Surrogate-model predictions

Within ML-estimated HSE06, a phosphorus dopant on a hafnium site paired with lithium at an interstitial site in monoclinic HfO2 (space group P2_1/c) is found to have a binding energy of the complex (positive = bound) for neutral defects of 2.56 eV.

Within surrogate HSE06, F on C's site next to O on C's site in 4H-SiC (space group P63mc) is found to have a binding energy of the complex (positive = bound) for neutral defects of 1.57 eV.

Within ML-HSE06, a nitrogen dopant on an oxygen site paired with a tantalum dopant on a zirconium site in ordered Hf0.5Zr0.5O2 (space group Pc) (alloy in an ordered configuration) is found to have a binding energy of the complex (positive = bound) for N_O′ + Ta_Zr× → (N_O–Ta_Zr)′ of 0.16 eV.

A calcium dopant on an aluminum site paired with chlorine at an interstitial site in AlN was studied in ML-predicted HSE06, where its binding energy of the complex (positive = bound) for Ca_Al• + Cl_i• → (Ca_Al–Cl_i)•• equals 0.38 eV.

Within estimated HSE06, a silicon dopant on a tungsten site paired with a titanium dopant on a tungsten site in 2H-WSe2 (space group P6_3/mmc) is found to have a binding energy of the complex (positive = bound) for neutral defects of 0.13 eV.

Within estimated HSE06, Sn on Si's site next to interstitial Be in α-quartz SiO2 (space group P3221) is found to have a binding energy of the complex (positive = bound) for Sn_Si× + Be_i• → (Sn_Si–Be_i)• of 2.49 eV.

A selenium dopant on an oxygen site paired with an oxygen vacancy defect in cubic Y2O3 (space group Ia-3) was studied in ML-HSE06, where its binding energy of the complex (positive = bound) for neutral defects equals 0.47 eV.

Gallium on a lattice site paired with palladium on a lattice site in Si was studied in ML-HSE06, where its binding energy of the complex (positive = bound) for Ga_Si′ + Pd_Si•• → (Ga_Si–Pd_Si)• equals 1.2 eV.

Within ML-estimated HSE06, a phosphorus dopant on an oxygen site paired with an aluminum vacancy defect in corundum (Al2O3) is found to have a binding energy of the complex (positive = bound) for P_O•• + Vac_Al′′ → (P_O–Vac_Al)× of 5.35 eV.

Within ML-predicted HSE06, a gallium dopant on an indium site paired with a sodium dopant on an indium site in bixbyite In2O3 (space group Ia-3) is found to have a binding energy of the complex (positive = bound) for Ga_In× + Na_In× → (Ga_In–Na_In)× of 0.49 eV.

Within surrogate HSE06, a zinc vacancy defect paired with lithium at an interstitial site in ZnO is found to have a binding energy of the complex (positive = bound) for Vac_Zn× + Li_i• → (Vac_Zn–Li_i)• of 1.16 eV.

A silver dopant on a molybdenum site paired with an aluminum dopant on a molybdenum site in 2H-MoS2 (space group P6_3/mmc) was studied in estimated HSE06, where its binding energy of the complex (positive = bound) for neutral defects equals 0.75 eV.

Ag on Zn's site next to Lu on Zn's site in zinc-blende ZnSe (space group F-43m) was studied in surrogate HSE06, where its binding energy of the complex (positive = bound) for E_F at the CBM equals 0.41 eV.

Within surrogate HSE06, a titanium dopant on a lanthanum site paired with chlorine at an interstitial site in rhombohedral LaAlO3 is found to have a binding energy of the complex (positive = bound) for neutral defects of 1.33 eV.

A beryllium dopant on a magnesium site paired with carbon at an interstitial site in MgO was studied in ML-HSE06, where its binding energy of the complex (positive = bound) for Be_Mg× + C_i• → (Be_Mg–C_i)• equals 2.06 eV.

A sulfur dopant on an oxygen site paired with a zirconium dopant on a lanthanum site in A-La2O3 was studied in ML-estimated HSE06, where its binding energy of the complex (positive = bound) for S_O•••••• + Zr_La• → (S_O–Zr_La)••••••• equals 0.37 eV.

Lithium at an interstitial site paired with oxygen at an interstitial site in InP was studied in surrogate HSE06, where its binding energy of the complex (positive = bound) for E_F at the VBM equals 0.28 eV.

Se on N's site next to interstitial H in wurtzite GaN (space group P63mc) was studied in ML-predicted HSE06, where its binding energy of the complex (positive = bound) for neutral defects equals 1.58 eV.

An arsenic dopant on an oxygen site paired with a calcium dopant on a silicon site in sinoite (Si2N2O) was studied in surrogate HSE06, where its binding energy of the complex (positive = bound) for neutral defects equals 2.96 eV.

An arsenic-on-gallium antisite paired with a tungsten dopant on a gallium site in GaAs was studied in ML-estimated HSE06, where its binding energy of the complex (positive = bound) for As_Ga• + W_Ga• → (As_Ga–W_Ga)•• equals 0.03 eV.

Within ML-HSE06, Be on C's site next to interstitial Co in C (space group Fd-3m) is found to have a binding energy of the complex (positive = bound) for neutral defects of 5.86 eV.

A niobium dopant on a scandium site paired with an oxygen vacancy defect in bixbyite Sc2O3 was studied in surrogate HSE06, where its binding energy of the complex (positive = bound) for Nb_Sc• + Vac_O• → (Nb_Sc–Vac_O)•• equals 0.14 eV.